Q: What does ML-r²SCAN on a learned potential's paths give for copper vacancy hopping in rhombohedral copper metagermanate (CuGeO3) (R-3, #148) (ion charge: 2, path: the easiest)?
A: The migration energy barrier is 1.9 eV.

Q: What does ML-r²SCAN+rVV10 on a learned potential's paths give for silicon vacancy hopping in monoclinic Na2Si7As6 (C2/m, #12) (ion charge: 3, path: the easiest)?
A: The migration energy barrier is 0.7 eV.

Task: estimate the ML-r²SCAN on a learned potential's paths result for niobium vacancy hopping in tetragonal Nb2Se (I4/mcm, #140) (path: the easiest).
Answer: migration energy barrier 1.7 eV

Q: What does ML-HSE06 on a learned potential's paths give for scandium vacancy hopping in tetragonal scandium orthovanadate (ScVO4) (I41/amd, #141) (ion charge: 3, path: the easiest)?
A: The migration energy barrier is 2.0 eV.